Estimates for ideal, clean interfaces

AgAlTe2 (101)/NaI (110) interface by estimated r2SCAN+rVV10 => work of separation 0.31 J/m²
Pa (101)/SrPd5 (10-10) interface by estimated r2SCAN+rVV10 => work of separation 5.53 J/m²
Nb3Sn (100)/Cu3TaS4 (100) interface by estimated r2SCAN+rVV10 (remark: this method failed a lab check: work of separation) => work of separation 1.83 J/m²
Fm-3m Cu(100) on P-6m2 MoC(11-20) by estimated r2SCAN+rVV10 => work of separation 3.36 J/m²
Pt2Te3 (0001)/YCu5 (10-10) interface by estimated r2SCAN+rVV10 => work of separation 1.6 J/m²
Ca3Ti2O7 (100)/GaAs (110) interface by estimated r2SCAN+rVV10 => work of separation 0.59 J/m²
Pd7Se4 (010)/YbHg (100) interface by estimated r2SCAN+rVV10 => work of separation 3.06 J/m²
In (101)/ScGe2 (021) interface by estimated r2SCAN+rVV10 => work of separation 1.31 J/m²
P63/mmc WSe2(0001) on P21/c Ag2SiS3(10-1) by estimated r2SCAN+rVV10 => work of separation 0.25 J/m²
P-62m Pd2Si(0001) on Fm-3m Ni(111) by estimated r2SCAN+rVV10 => work of separation 3.76 J/m²
KErS2 (10-14)/SrTiO3 (110) interface by estimated r2SCAN+rVV10 => work of separation 0.69 J/m²
Ag (111)/Sn (101) interface by estimated r2SCAN+rVV10 => work of separation 1.51 J/m²
YbPd (110)/Sn2S3 (001) interface by estimated r2SCAN+rVV10 (remark: this method failed a lab check: work of separation) => work of separation 1.76 J/m²
P63/mmc Tl(10-10) on Cmcm V2B3(010) by estimated r2SCAN+rVV10 => work of separation 2.27 J/m²
LaRh (001)/RuP2 (010) interface by estimated r2SCAN+rVV10 (remark: this method failed a lab check: work of separation) => work of separation 2.47 J/m²
NiSi2 (110)/Ta2N (0001) interface by estimated r2SCAN+rVV10 => work of separation 4.4 J/m²
Ru (0001)/VRh3 (110) interface by estimated r2SCAN+rVV10 => work of separation 4.82 J/m²
ZrH2 (112)/BaNiO3 (11-20) interface by estimated r2SCAN+rVV10 (remark: this method failed a lab check: work of separation) => work of separation 2.65 J/m²
AgScSe2 (0001)/Ag2SiS3 (10-1) interface by estimated r2SCAN+rVV10 => work of separation 0.71 J/m²
Ir2P (111)/Zr3AlN (001) interface by estimated r2SCAN+rVV10 => work of separation 4.06 J/m²
Pm-3m TbZn(100) on R-3m Bi(01-12) by estimated r2SCAN+rVV10 => work of separation 2.05 J/m²
HfGe2 (021)/RbSmS2 (0001) interface by estimated r2SCAN+rVV10 (remark: this method failed a lab check: work of separation) => work of separation 0.31 J/m²
Pt6Si5 (001)/trigonal La2O3 (0001) interface by estimated r2SCAN+rVV10 (remark: this method failed a lab check: work of separation) => work of separation 1.61 J/m²
TlAgTe (001)/SrMg2Bi2 (10-11) interface by estimated r2SCAN+rVV10 => work of separation 0.67 J/m²